Estimated by a model fitted to DFT

formula  space group  case  method  result
w-AlN  -  one N atom in an interstitial position with the Li-on-Al substitution as its nearest neighbour  ML-estimated HSE06  binding energy associated with Li_Al(-2) + N_i(+1) → Li_Al–N_i(-1) 2.4 eV
4H-SiC  -  B replacing a Si atom next to Pd in place of one C atom  estimated HSE06  binding energy (attraction positive) for B_Si(-1) + Pd_C(-1) → B_Si–Pd_C(-2) 0.64 eV
monoclinic HfO2  -  Ca on Hf's site next to P on O's site  estimated HSE06  binding energy of the complex formed via Ca_Hf(-2) + P_O(+1) → Ca_Hf–P_O(-1) 1.03 eV
hexagonal GaN  -  Mn on Ga's site next to Zn on Ga's site  ML-estimated HSE06  binding energy (positive if they attract) (Fermi level at mid-gap) 0.2 eV
Cu2O  Pn-3m  single Na interstitial and Be occupying one Cu site side by side  ML-HSE06  binding energy for E_F pinned at the conduction band's bottom 0 eV
silicon  -  1NN complex of one Mn atom in an interstitial position with F at an interstitial site  ML-predicted HSE06  charge-neutral pair binding energy 1.8 eV
bixbyite Y2O3  -  1NN complex of the F_i defect with In substituting for Y  estimated HSE06  pair binding energy for a Fermi level at the conduction band's bottom -0.28 eV
corundum (Al2O3)  -  Hf_Al-Cu_i pair  ML-estimated HSE06  binding energy (positive if they attract) (Hf_Al(0) + Cu_i(-1) → Hf_Al–Cu_i(-1)) 1.84 eV